# A fitted model's guesses for materials that may not exist (not calculations)

| Compound | Symmetry | Case | Functional | Remark | Formation energy at the VBM for charge state +2 [eV] |
|---|---|---|---|---|---|
| chalcopyrite silver indium telluride | - | indium antisite on the tellurium site, growth conditions giving the lowest defect formation energy | ML-r2SCAN+rVV10 with HSE06 band edges | further charges may be stable | 1.9 |
| tetragonal ThNBr (thorium nitride bromide) | P4/nmm | neodymium-for-thorium substitution, growth conditions giving the lowest defect formation energy | ML-r2SCAN+rVV10 with HSE06 band edges | further charges may be stable | 0.0 |
| monoclinic YScSe$_3$ (yttrium scandium selenide) | C2/m | cobalt-for-scandium substitution, growth conditions giving the lowest defect formation energy | ML-r2SCAN+rVV10 with HSE06 band edges | further charges may be stable | 1.5 |
| triclinic Ga$_7$FeO$_{12}$ (gallium iron oxide) | P$\bar{1}$ | tantalum-for-gallium substitution, growth conditions giving the lowest defect formation energy | ML-r2SCAN with HSE06 band edges | further charges may be stable | -4.7 |
| Cd2TeS | I-42d | Te on Cd's site, in the growth that favours it most | ML-r2SCAN+rVV10 with HSE06 band edges | further charges may be stable | 0.6 |
| Ca3Al3NbSi2O14 | P321 | V on Al's site, in the growth that favours it most | ML-r2SCAN with HSE06 band edges | further charges may be stable | -5.7 |
| Li2CaGeO4 | I-42m | Fe on Li's site, in the growth that favours it most | ML-r2SCAN with HSE06 band edges | further charges may be stable | -4.3 |
| monoclinic Sb$_2$Se$_3$ (antimony triselenide) | C2/m | vanadium-for-antimony substitution, growth conditions giving the lowest defect formation energy | ML-r2SCAN+rVV10 with HSE06 band edges | further charges may be stable | 0.6 |
| BaS | P63mc | P on S's site, in the growth that favours it most | ML-r2SCAN+rVV10 with HSE06 band edges | further charges may be stable | -0.5 |
| monoclinic C$_6$H$_{13}$O$_3$P | P2$_1$/m | missing oxygen atom, growth conditions giving the lowest defect formation energy | ML-r2SCAN with HSE06 band edges | further charges may be stable | -1.5 |
| orthorhombic HfO$_2$ (hafnia) | Pnma | nitrogen-for-oxygen substitution, growth conditions giving the lowest defect formation energy | ML-r2SCAN with HSE06 band edges | further charges may be stable | -0.7 |
| monoclinic Ho$_4$Te$_3$S$_4$ | C2/m | sulfur self-interstitial, growth conditions giving the lowest defect formation energy | ML-r2SCAN+rVV10 with HSE06 band edges | further charges may be stable | 0.7 |
| orthorhombic Na$_2$MgSnTe$_4$ (sodium magnesium tin telluride) | I222 | missing sodium atom, growth conditions giving the lowest defect formation energy | ML-r2SCAN+rVV10 with HSE06 band edges | further charges may be stable | 1.1 |
| orthorhombic CaBeSe$_2$ (calcium beryllium selenide) | Pna2$_1$ | calcium self-interstitial, growth conditions giving the lowest defect formation energy | ML-r2SCAN with HSE06 band edges | further charges may be stable | -1.1 |
| cubic BaSe (barium selenide) | Fm$\bar{3}$m | selenium self-interstitial, growth conditions giving the lowest defect formation energy | ML-r2SCAN+rVV10 with HSE06 band edges | further charges may be stable | 0.9 |
| cubic Be$_3$HgS$_4$ (beryllium mercury sulfide) | P$\bar{4}$3m | beryllium antisite on the mercury site, growth conditions giving the lowest defect formation energy | ML-r2SCAN with HSE06 band edges | further charges may be stable | 0.7 |